## CaNi5Bi3As3 (I-4m2)
ML-r2SCAN+rVV10 results
least unscreened plasma energy over polarisations: 2.58 eV

## Cs3Rb3Hf2Sc6S16 (Fmmm)
ML-r2SCAN + SOC results
conduction spin splitting: 0.0 meV

## Sr16Gd3Mg2Tc11O48 (P3m1)
ML-r²SCAN results
density: 6.05 g/cm³

## PdNiO3 (R3c)
ML-r2SCAN+U results
hole mass (in the ab plane): 3.4 m_e